Predictions of a model fitted to DFT for real and hypothetical materials

## Sn<sub>6</sub>TaMo<sub>2</sub> in C2/m, #12
ML-r2SCAN meta-GGA results
ε<sub>2</sub>^inter(5 eV): 11.9